{"formula": "rock salt-type HfC (001)–CuPd (110) interface", "xc": "ML-r²SCAN+rVV10", "remark": "this method failed a lab check", "work of separation [J m⁻²]": 2.9}